BiYO3 (Pnma) by ML-DFT (r2SCAN) -> static dielectric constant ε0 32.2
LiMg3H7Pd (C2/c) by ML-DFT (r2SCAN) -> static dielectric constant ε0 15.4
Bi4Nb2Se11 (P-1) by ML-DFT (r2SCAN) -> static dielectric constant ε0 47.9
scandium orthotantalate (I-4m2) by ML-DFT (r2SCAN) -> static dielectric constant ε0 28.0
K2ZnGeSe2S2 (Fmm2) by ML-r2SCANh -> static dielectric constant ε0 8.0
K9Na3Mo2N8 (P4/mmm) by ML-DFT (r2SCAN) -> static dielectric constant ε0 9.8
Sr2CuF6 (Cmce) by ML-r2SCAN and HSE06 -> static dielectric constant ε0 6.7
potassium bismuth disulfide (P42/nmc) by ML-r2SCAN and r2SCAN+rVV10 -> static dielectric constant ε0 71
Co3MgS4 (P-43m) by ML-r2SCAN+U and HSE06 -> static dielectric constant ε0 7.4
Pb2SeBr2 (C2/m) by ML-HSEsol -> static dielectric constant ε0 31.9
Ho6NpO12 (R-3) by ML-DFT (r2SCAN) -> static dielectric constant ε0 15.5
Ag3In2BO6 (P-1) by ML-DFT (r2SCAN) -> static dielectric constant ε0 10.5
BFeO3 (Pnma) by ML-r2SCAN+U, with HSE06's ε∞ -> static dielectric constant ε0 13.7
LaAcS4 (P43212) by ML-r2SCAN and r2SCAN+rVV10 -> static dielectric constant ε0 15.2
C10H8MnN6O4Cr2 (P-1) by ML-r2SCAN+rVV10 and HSE06 -> static dielectric constant ε0 4.40
Sr3Ga3Sn2SbO14 (P321) by ML-hybrid DFT (HSE06) -> static dielectric constant ε0 13.6